Machine-learning estimates, not calculations

According to ML-HSE06, an interstitial Na atom with the Cu_i defect as its nearest neighbour in silicon (remark: shallow levels aren't counted) has a ε(+2/+1) measured down from the conduction band edge of 0.51 eV.
At the ML-HSE06 level, the As_Si-Li_i pair in zinc-blende SiGe in F-43m (an ordered alloy) (remark: shallow levels aren't counted) shows a charge transition level (+2/0) below the conduction band minimum of 0.26 eV.